Estimated by a model fitted to DFT

formula  case  method  result
monoclinic ZrO2  nearest-neighbour configuration of C on the O sublattice and the K interstitial  ML-predicted HSE06  Fermi-level-dependent binding energy at the conduction band's bottom 0.51 eV
rhombohedral LaAlO3  Hf_Al-Fe_i pair  ML-estimated HSE06  binding energy (positive if they attract) (Hf_Al(+1) + Fe_i(0) → Hf_Al–Fe_i(+1)) 0.3 eV